Bi2MoS10Te2 in C2/c, monoclinic by ML-r2SCAN+rVV10 => CBM effective mass 1.4 m₀
B2ClH in C2/c, monoclinic by ML-r2SCAN+rVV10 => CBM effective mass 1.2 m₀